ML estimates for possibly hypothetical materials (not first-principles results).

Calculations on CaAgAu2Ga2 (0001) (space group P-3m1) with ML-r²SCAN yield a WF of 3.2 eV.

With an ML model of the study of a defect (r2SCAN+rVV10, against HSE06's band edges), we obtain for Fe in an interstitial position (Fe_i) in PbZr3O8 (space group I-42m) (remark: further charges may be stable) an E_form (mid-gap Fermi level, growth conditions favoring the defect) of 1.6 eV.

With an ML model of the study of a defect (r2SCAN, against HSE06's band edges), we obtain for S in an interstitial position (S_i) in Mg2Ti3O8 (space group P6_3mc) (remark: further charges may be stable) an E_form (mid-gap Fermi level, growth conditions favoring the defect) of -0.5 eV.

Calculations on WC(10-10) on top of cubic GeTe(100) with ML-r2SCAN+rVV10 with HSE06 band edges (remark: this method failed a lab check) yield an electron injection barrier of 0.5 eV.